## Na2Fe5Cu3RuO15 (P-1)
ML-r²SCAN results
mean-field critical temperature: 811 K

## MgPd9In2 (#123)
ML-r²SCAN results
K/μ: 4.06

## Cd3CoFe8O16 (Cc)
ML-r2SCAN+U and HSE06 results
largest effective e_31 of a substrate-clamped film: 0.095 C/m²

## La2AlGe2 (#10)
ML-r²SCAN results
Debye temperature: 302 K

## Mg6Co(CN2)2N3 (#18)
ML-r2SCAN and PBEsol+U results
largest squared electromechanical coupling coefficient for thickness vibration: 1.21 %

## Sr3CrF8 (#47)
ML-r2SCAN+U shifted to the HSE06 gap results
ideal solar cell efficiency η (thickness L = 0.5 μm, direct absorption): 0.0 %

## Mg2AuRh7 (P4mm)
ML-r²SCAN results
interband imaginary permittivity ε″ at 0.5 eV: 146

## BaCu2SnSeS3 (#40)
ML-r²SCAN results
vibrational free energy F_vib at T = 600 K: -176 meV per atom